Estimates, from a fitted model

# ML-estimated dielectric constant; ML-estimated Debye temperature θ_D [kelvin]
CaAsH₆NO₅: 6.3, 378
TlSr₂YbCu₂O₇: 21, 356
KNiS₃: 9, 242
Sc₂CuO₄: 15, 520
NaNbZnO₄ (space group P4₃22): 13, 441
Gd₂MnZnO₆: 20, 413
Nd2Be2SiS7: 13, 350
Mn2MgMoO6: 19, 470
PrEu₃Cd₆P₇: 20, 261
Sr₂Si₂NiO₇: 8, 491
Na₂ZnAs₄H₁₆O₂₀: 6.1, 362
Co₄B₂O₇: 9, 529
Na₂Ba₃Si₄O₁₂: 9, 400
Y₂Se₃: 14, 246
DySi₃F₁₅: 4.0, 309
Ba3Pr2B4O12: 13, 348